Surrogate-model predictions

film of Pd$_3$Te$_2$(021) (Cmcm) on Tl(10$\bar{1}$0) (P6$_3$/mmc) by ML-estimated r2SCAN+rVV10 => interface separation energy 1.42 J m⁻²
film of CoSi(110) (P2$_1$3) on RbHoO$_2$(0001) (R$\bar{3}$m) by ML-estimated r2SCAN+rVV10 (remark: this method failed a lab check: work of separation) => interface separation energy 0.5 J m⁻²